The following values are all machine-learning estimates of the named functional's results, rather than calculations or measurements. Some random noise has been added.

The surrogate hybrid DFT (HSE06) value of the pair binding energy (neutral pair from neutral constituents, positive if bound) for fluorine on the sulfur site next to a vacant tungsten site in tungstenite (tungsten(IV) sulfide) (P63/mmc) is 1.4 eV.
Evaluating the binding energy (neutral defects, energy cost of separating the pair) for a complex of Sb on the O site and vanadium at an interstitial site in hexagonal lanthanum(III) oxide with surrogate hybrid DFT (HSE06) gives 3.72 eV.
Turning to the Sb_Se substitutional defect with platinum occupying one W site as its nearest neighbour in 1L-WSe2, the surrogate hybrid DFT (HSE06) binding energy (separated minus paired, all defects neutral) amounts to 1.1 eV.
The value we adopt for the surrogate hybrid DFT (HSE06) binding energy (positive if they attract) (between neutral defects) of a defect pair of a Be monovacancy and Ru at the Be position in bromellite (BeO) is 8.04 eV.
The surrogate hybrid DFT (HSE06) data give the binding energy (energy cost of separating the pair) for neutral pair from neutral constituents for the aluminum–hydrogen complex (Al_i–H_i) in hexagonal La2O3 as about 2.0 eV.
Using surrogate hybrid DFT (HSE06), we find that the binding energy (positive if they attract) (between neutral defects) for Cr on Ge's site next to Na on Ge's site in alpha-quartz GeO2 (P3121) is 2.58 eV.
What does surrogate hybrid DFT (HSE06) give for the E_bind (energy cost of separating the pair) for neutral pair from neutral constituents of the Sc_Si–Zn_i center in 4H-SiC? about 3.0 eV.
The surrogate hybrid DFT (HSE06) data give the binding energy (positive means attraction) for neutral defects for an O-site vacancy adjacent to substitutional Bi on the O site (VO–BiO) in α-tin(II) oxide (P4/nmm) as 1.20 eV.
For substitutional scandium on the W site immediately neighbouring substitutional copper on the W site in 1L-WS2, the binding energy (energy released when two neutral defects form a neutral pair) at the surrogate hybrid DFT (HSE06) level of theory is about 1.0 eV.
The surrogate hybrid DFT (HSE06) data give the binding energy (energy released when two neutral defects form a neutral pair) for bismuth substituting for S and substitutional bismuth on the S site side by side in 1L-WS2 as 0.1 eV.
The value we adopt for the surrogate hybrid DFT (HSE06) binding energy of the complex (isolated defects minus complex) for neutral defects of a defect pair of a substitutional Fe impurity at the Be site and an interstitial Pd atom (Fe_Be–Pd_i) in bromellite (BeO) is 2.6 eV.
For interstitial Ni next to interstitial W in zinc-blende GaP (F-43m), surrogate hybrid DFT (HSE06) gives the binding energy (positive if they attract) (between neutral defects) as 1.2 eV.
With exchange and correlation described by surrogate hybrid DFT (HSE06), the pairing energy (energy cost of separating the pair) for neutral defects for Mn at an interstitial site adjacent to F at an interstitial site in zinc blende InP is 1.5 eV.
The surrogate hybrid DFT (HSE06) number for the binding energy (neutral pair from neutral constituents, isolated defects minus complex) of a vacancy of P next to Ag on In's site in zinc-blende InP (F-43m) is about 1.9 eV.
Our surrogate hybrid DFT (HSE06) estimate of the binding energy (positive if they attract) (between neutral defects) for N on O's site next to interstitial Co in monoclinic ZrO2 (P21/c) is 3.72 eV.
In this work, the binding energy (positive if they attract) (between neutral defects) for Ni in an interstitial position complexed with W in an interstitial position in m-HfO2 at the surrogate hybrid DFT (HSE06) level is about 0.2 eV.
The surrogate hybrid DFT (HSE06) functional places the pair binding energy (positive if bound) for neutral pair from neutral constituents for boron replacing silicon paired with bismuth replacing nitrogen in β-Si₃N₄ (P6₃/m, no. 176) at about 2.76 eV.
Modelling Cl on O's site next to interstitial Ti in tetragonal SrTiO3 (I4/mcm) with surrogate hybrid DFT (HSE06), one finds that the binding energy (neutral pair from neutral constituents, positive means attraction) is about 0.18 eV.
